Learned estimates of DFT results for materials that may not exist (not simulated directly).

Q: What does ML-r2SCAN and r2SCAN+rVV10 give for orthorhombic Ba2Ge2Te5 (Pmna, no. 53)?
A: The high-frequency dielectric constant is 9.

Q: What does ML-DD-r2SCANH with spin-orbit coupling give for triclinic ordered AgCd0.5Zn1.5ScO4 (P1, no. 1)?
A: The estimated bandgap is 2.8 eV.

Q: What does ML-HSE06 give for the hexagonal Cu3Y7O19 (0001) surface (P63/m, no. 176) (from the bulk band edges)?
A: The VBM depth below vacuum is 6.8 eV.

Q: What does ML-r²SCAN give for hexagonal Be5TiAs4 (P63/mmc, no. 194)?
A: The ΔHf is -0.2 eV atom⁻¹.